Rough figures, taken from calculations and perturbed at random

According to approximate HSE06, $\mathrm{Si_{Ge}}$-$\mathrm{Va_{Ge}}$ in rutile germania (remark: Si_Ge–v_Ge(-4) may not be converged; Si_Ge–v_Ge can rearrange into a lower defect) has a (3-/4-) thermodynamic transition level below the conduction band edge of 1.86 eV.